Q: What does ML-r2SCAN give for BaCaLa₂O₅ (space group C2, monoclinic)?
A: The bulk over shear modulus is 2.25.

Task: estimate the ML-r2SCAN result for the TiCO<sub>3</sub>(010) surface (space group Cmmm, no. 65).
Answer: tensile surface stress averaged over directions 0.78 N/m

Task: estimate the ML-r2SCAN result for InZn<sub>6</sub>Mg<sub>6</sub> (space group Immm, no. 71) (remark: probably metallic, and in good metals electrons carry most of the heat).
Answer: minimum lattice thermal conductivity 0.707 W/(m K)

Task: estimate the ML-r2SCAN+rVV10 shifted to the HSE06 gap result for CdMnNa<sub>3</sub>I<sub>2</sub>Cl<sub>5</sub> (space group R-3c, no. 167).
Answer: refractive index at 589 nm (across c) 1.87